Estimates for ideal, clean interfaces

ML-predicted r²SCAN+rVV10 predicts that orthorhombic Ag3Sn (001)/orthorhombic tantalum monoboride (001) has a W_sep of 2.6 J/m^2. ML-predicted r²SCAN+rVV10 predicts that monoclinic titanium monoxide (20-1)/cubic lithium hydride (100) (remark: this method failed a lab check: work of separation) has a W_sep of 1.5 J/m^2. ML-predicted r²SCAN+rVV10 gives tantalum nitride (10-10) [P-6m2]/cubic radium (110) a W_sep of 1.6 J/m^2. ML-predicted r²SCAN+rVV10 predicts that cubic nickel disilicide (111)/monoclinic magnesium metagermanate (11-1) (remark: this method failed a lab check: work of separation) has a W_sep of 1.4 J/m^2. ML-predicted r²SCAN+rVV10 gives I4/m Ta4N5(001) on P21/c Ag2SiS3(001) (remark: this method failed a lab check: work of separation) a W_sep of 1 J/m^2. ML-predicted r²SCAN+rVV10 gives orthorhombic copper germanide (001)/orthorhombic AgCd2GaS4 (010) (remark: this method failed a lab check: work of separation) a W_sep of 1 J/m^2. ML-predicted r²SCAN+rVV10 gives tetragonal barium calcium tungstate (110)/cubic cadmium sulfide (100) a W_sep of 1.2 J/m^2. ML-predicted r²SCAN+rVV10 gives tetragonal copper indium sulfide (101)/monoclinic AlWO4 (20-1) a W_sep of 0.9 J/m^2. ML-predicted r²SCAN+rVV10 predicts that P-3m1 Pr2O2S(0001) on Pnnm InS(101) has a W_sep of 0.7 J/m^2. ML-predicted r²SCAN+rVV10 gives tungsten (110) [Pm-3n]/orthorhombic ScAlN2 (110) [wurtzite (10-10)] (remark: this method failed a lab check: work of separation) a W_sep of 3.5 J/m^2. ML-predicted r²SCAN+rVV10 gives monoclinic Cu6Sn5 (110)/cubic xenon (100) (remark: this method failed a lab check: work of separation) a W_sep of 0.2 J/m^2. ML-predicted r²SCAN+rVV10 predicts that cubic gold (111)/cubic aluminum antimonide (100) (remark: this method failed a lab check: work of separation) has a W_sep of 1.7 J/m^2. ML-predicted r²SCAN+rVV10 gives cubic iron rhodium (100)/tetragonal niobium phosphide (001) a W_sep of 4.5 J/m^2. ML-predicted r²SCAN+rVV10 predicts that P63/mmc Zn(0001) on P6/mmm La10Si8O3(10-10) has a W_sep of 1.7 J/m^2. ML-predicted r²SCAN+rVV10 predicts that Pbcn FeAl3Si2(001) on Fm-3m Cs2GeF6(110) (remark: this method failed a lab check: work of separation) has a W_sep of 0.5 J/m^2. ML-predicted r²SCAN+rVV10 predicts that Fm-3m ZrC(100) on P63/mmc CrSb(10-10) has a W_sep of 2 J/m^2. ML-predicted r²SCAN+rVV10 predicts that tetragonal zirconium monosulfide (001)/cubic lithium fluoride (100) (remark: this method failed a lab check: work of separation) has a W_sep of 0.3 J/m^2. ML-predicted r²SCAN+rVV10 gives cubic lanthanum antimonide (100)/tetragonal barium ditelluride (100) (remark: this method failed a lab check: work of separation) a W_sep of 0.6 J/m^2. ML-predicted r²SCAN+rVV10 predicts that cubic copper (111)/orthorhombic Sr3P4 (010) (remark: this method failed a lab check: work of separation) has a W_sep of 1.4 J/m^2. ML-predicted r²SCAN+rVV10 predicts that cubic lanthanum tristannide (111)/hexagonal Ta2AlC (0001) has a W_sep of 3.2 J/m^2. ML-predicted r²SCAN+rVV10 predicts that Im-3m Na(100) on P42/mnm V8N(100) has a W_sep of 1.3 J/m^2. ML-predicted r²SCAN+rVV10 gives cubic neodymium antimonide (100)/cubic cobalt monosilicide (100) a W_sep of 2.4 J/m^2. ML-predicted r²SCAN+rVV10 gives P213 CoSi(100) on I-42m Cu2HgSiTe4(001) (remark: this method failed a lab check: work of separation) a W_sep of 1.5 J/m^2. ML-predicted r²SCAN+rVV10 gives hexagonal ruthenium (0001)/hexagonal nickel antimonide (10-10) a W_sep of 2.5 J/m^2.